Surrogate-model predictions

compound & functional & remark & work of separation [J/m²] \\
\hline
YB6(111) (Pm-3m) on PdCoO2(0001) (R-3m) & surrogate r²SCAN+rVV10 & - & 4.7 \\
Cs2ZrCl6(100) (Fm-3m) on Ga2O3(01-12) (R-3c) & surrogate r²SCAN+rVV10 & - & 0.3 \\
BaAg5(10-10) (P6/mmm) on ZnF2(101) (P42/mnm) & surrogate r²SCAN+rVV10 & this method failed a lab check: work of separation & 1.3 \\
RbPrSe2(10-14) (R-3m) on BaMg2Bi2(0001) (P-3m1) & surrogate r²SCAN+rVV10 & - & 0.7 \\
Fm-3m Ac(110) on Cmcm Zr3AlN(010) & surrogate r²SCAN+rVV10 & - & 2.1 \\
YGe3(010) (Cmcm) on Cu2CdGeTe4(001) (I-42m) & surrogate r²SCAN+rVV10 & this method failed a lab check: work of separation & 1.9 \\
Pb(001) in contact with MoO2(−101) & surrogate r²SCAN+rVV10 & this method has passed no lab check, and failed one on pairs that react & 0.6 \\
La(111) on HfN(110) (rock salt structure) & surrogate r²SCAN+rVV10 & this method has passed no lab check, and failed one on pairs that react & 3.1 \\
Ir(110) (Fm-3m) on Na2HgO2(110) (I4/mmm) & surrogate r²SCAN+rVV10 & this method failed a lab check: work of separation & 2.1 \\
CuAu(101) on MgO(110) (rock salt structure) & surrogate r²SCAN+rVV10 & this method failed a lab check: a work of adhesion's change between two substrates & 1.5 \\
Pd2B(110) (Pnnm) on SnS(100) (Pnma) & surrogate r²SCAN+rVV10 & this method failed a lab check: work of separation & 1.1 \\
Ca(111) (Fm-3m) on TiAl(101) (P4/mmm) & surrogate r²SCAN+rVV10 & - & 2 \\